Estimated by a model fitted to DFT

Q: What does ML-estimated r²SCAN+rVV10 give for I4/mcm Ta2B(101) on Pnma Ca2Si(100) (remark: this method failed a lab check: work of separation)?
A: The W_sep is 2 J/m².